Machine-learning estimates, not calculations

estimated r²SCAN+rVV10 predicts that Pt(100) (Fm-3m) deposited on BaPd(010) (Cmcm) has an ideal work of separation (W_sep) of 2.54 J/m^2.

estimated r²SCAN+rVV10 predicts that PtSn2(111) (Fm-3m) deposited on MgO2H2(0001) (P-3m1) (remark: this method failed a lab check: work of separation) has an ideal work of separation (W_sep) of 0.25 J/m^2.

estimated r²SCAN+rVV10 gives TaNi2(110) (I4/mmm) deposited on LiGa(111) (Fd-3m) an ideal work of separation (W_sep) of 2.46 J/m^2.

estimated r²SCAN+rVV10 gives Ti3InN(111) (Pm-3m) deposited on Cu3Al(100) (Pmmn) an ideal work of separation (W_sep) of 3.25 J/m^2.

estimated r²SCAN+rVV10 predicts that Immm Na2PtO2(001) on Fd-3m MgAl2O4(110) has an ideal work of separation (W_sep) of 1.32 J/m^2.

estimated r²SCAN+rVV10 gives Im-3m Na(100) on Fdd2 Sr3As4(110) (remark: this method failed a lab check: work of separation) an ideal work of separation (W_sep) of 0.62 J/m^2.

estimated r²SCAN+rVV10 predicts that ZrS3(001) (P21/m) deposited on InSe(0001) (R3m) has an ideal work of separation (W_sep) of 0.28 J/m^2.

estimated r²SCAN+rVV10 gives SrBi2Ta2O9(100) (Cmc21) deposited on PbI2(0001) (P63mc) [4H polytype] an ideal work of separation (W_sep) of 0.27 J/m^2.

estimated r²SCAN+rVV10 gives Au(110) (Fm-3m) deposited on NbGa3(112) (I4/mmm) an ideal work of separation (W_sep) of 2.35 J/m^2.

estimated r²SCAN+rVV10 predicts that Tm(10-11) (P63/mmc) deposited on Sc3InN(111) (Pm-3m) has an ideal work of separation (W_sep) of 2.73 J/m^2.

estimated r²SCAN+rVV10 predicts that W(100) (Im-3m) deposited on LaTe(100) (Fm-3m) has an ideal work of separation (W_sep) of 2.6 J/m^2.

estimated r²SCAN+rVV10 gives Cu3Ge(001) (Pmmn) deposited on ThO2(110) (Fm-3m) (remark: this method failed a lab check: work of separation) an ideal work of separation (W_sep) of 0.82 J/m^2.